1. Ba5Fe6Ir3Rh5Se (space group R-3m): ML-DFT-r2SCAN minimum plasma frequency 0.7 eV
2. Ca3Ni4Al4 (space group I-43m): ML-DFT-r2SCAN average sound velocity 3.5 km/s
3. NpHIBr (space group P1): ML-r2SCAN+rVV10 shifted to the HSE06 gap direct absorption edge (α = 1 μm⁻¹) 3.2 eV
4. NpLaRb2S4 (space group P31m): ML-r2SCAN+rVV10 and r2SCAN max. e31,f (clamped film) 0.19 C m⁻²